Estimated by a model fitted to DFT

zinc-blende gallium monoarsenide (space group F-43m), complex of interstitial Co and interstitial vanadium
functional: ML-estimated HSE06 hybrid DFT
binding energy (positive if they attract) (between neutral defects): 0.52 eV

theta-Al2O3 (space group C2/m), zirconium substituting for aluminum paired with an extra, interstitial fluorine atom
functional: estimated HSE06
binding energy associated with Zr_Al(-1) + F_i(-1) → Zr_Al–F_i(-2): 0.37 eV

3C-SiC, Sn on the Si sublattice next to substitutional S on the C site
functional: estimated HSE06
equilibrium binding energy at mid-gap: -0.2 eV

alpha-quartz SiO2, F_O-K_i complex
functional: estimated HSE06
binding energy at E_F = mid-gap: -0.8 eV

cubic BN, one O atom in place of a host N atom in the first coordination shell of Se at a site normally held by N
functional: surrogate HSE06
equilibrium binding energy at the conduction band's bottom: 1.65 eV

diamond-cubic Ge (space group Fd-3m), one Cr atom in an interstitial position immediately neighbouring one Zn atom in place of a host Ge atom
functional: estimated HSE06
binding energy for E_F pinned at the valence band's top: 1.47 eV

crystalline InGaZnO4, with Ga and Zn ordered in rows, Ba on Zn's site next to interstitial K
functional: ML-HSE06
binding energy for Ba_Zn(0) + K_i(+1) → Ba_Zn–K_i(+1): 0.16 eV

silicon, beryllium at a silicon site next to palladium substituting for silicon
functional: surrogate HSE06
binding energy (positive if they attract) (Fermi level at the valence band's top): 1.95 eV

zinc-blende CdTe, aluminum at a cadmium site paired with a lanthanum atom occupying a cadmium site
functional: ML-estimated HSE06
reaction energy gain for Al_Cd(+1) + La_Cd(+1) → Al_Cd–La_Cd(+2): -0.17 eV

C (space group Fd-3m), Cr_C substitutional defect paired with one O atom in place of a host C atom at nearest-neighbour distance
functional: estimated HSE06
charge-neutral pair binding energy: 4.43 eV

wurtzite GaN (space group P63mc), Zn replacing a Ga atom next to interstitial Na
functional: surrogate HSE06
complex binding energy with E_F at the conduction band's bottom: 0.71 eV

molybdenite (MoS2) (space group P63/mmc), Lu_Mo-Na_Mo complex
functional: ML-predicted HSE06
binding energy for Lu_Mo(-1) + Na_Mo(-1) + 2 h⁺ → Lu_Mo–Na_Mo(0): 0.78 eV